# Properties predicted by machine learning for real and hypothetical materials (not first-principles results)

ML-DFT (r2SCAN) predicts that Y2MoAl3 [R-3m] has an isochoric specific heat at 298 K of 0.388 J/(g K).
ML-DFT (r2SCAN) gives TiNiGa [Pnma] an isochoric specific heat at 298 K of 0.391 J/(g K).
ML-DFT (r2SCAN) predicts that thallium formate [#52] has an isochoric specific heat at 298 K of 0.311 J/(g K).
ML-r²SCAN+U gives YPaO₄ [#29] an isochoric specific heat at 298 K of 0.313 J/(g K).
ML-DFT (r2SCAN) predicts that Y4Al3Ni6Ge3Ir2 [Cm] has an isochoric specific heat at 298 K of 0.301 J/(g K).
ML-r²SCAN+U+rVV10 gives Al2TiI8 [Pnnm] an isochoric specific heat at 298 K of 0.235 J/(g K).
ML-DFT (r2SCAN) gives Ca₂MgS₃ [#62] an isochoric specific heat at 298 K of 0.683 J/(g K).
ML-DFT (r2SCAN) gives YbCoGa5 [P4/mmm] an isochoric specific heat at 298 K of 0.286 J/(g K).
ML-r²SCAN+U predicts that FeIn₂NpO₈ [#65] has an isochoric specific heat at 298 K of 0.365 J/(g K).
ML-r²SCAN+U gives Sr₃Mn₉MoS₂₁O₃ [#148] an isochoric specific heat at 298 K of 0.520 J/(g K).
ML-DFT (r2SCAN) gives Ba₄OsTi₂O₁₀ [#64] an isochoric specific heat at 298 K of 0.349 J/(g K).
ML-DFT (r2SCAN) predicts that Ca₄Hf₄O₁₁ [#6] has an isochoric specific heat at 298 K of 0.366 J/(g K).
ML-DFT (r2SCAN) predicts that Mg3LaRhO6 [R-3c] has an isochoric specific heat at 298 K of 0.519 J/(g K).
ML-r²SCAN+U gives Eu₂GeO₄ [#55] an isochoric specific heat at 298 K of 0.327 J/(g K).
ML-r²SCAN+U predicts that chromium(II) orthosilicate [#148] has an isochoric specific heat at 298 K of 0.622 J/(g K).
ML-DFT (r2SCAN) predicts that Mg₄PdAu₅ [#2] has an isochoric specific heat at 298 K of 0.199 J/(g K).
ML-DFT (r2SCAN) gives Ba₂LaAgF₈ [#139] an isochoric specific heat at 298 K of 0.413 J/(g K).
ML-DFT (r2SCAN) predicts that Ca₃InRhO₆ [#167] has an isochoric specific heat at 298 K of 0.508 J/(g K).
ML-r²SCAN+rVV10 gives Li₂CdThTe₃S [#8] an isochoric specific heat at 298 K of 0.243 J/(g K).
ML-DFT (r2SCAN) predicts that zinc fluoride [#136] has an isochoric specific heat at 298 K of 0.627 J/(g K).
ML-r²SCAN+rVV10 predicts that Be₃Al₂₁Ga₈CuO₄₇ [#2] has an isochoric specific heat at 298 K of 0.656 J/(g K).
ML-DFT (r2SCAN) gives RbBa₄CuO₄(CO₃)₂ [#121] an isochoric specific heat at 298 K of 0.384 J/(g K).
ML-r²SCAN+U predicts that RhBiFe₂O₆ [#146] has an isochoric specific heat at 298 K of 0.378 J/(g K).
ML-DFT (r2SCAN) predicts that La₂Ta₄Fe₄W₈C₃ [#8] has an isochoric specific heat at 298 K of 0.171 J/(g K).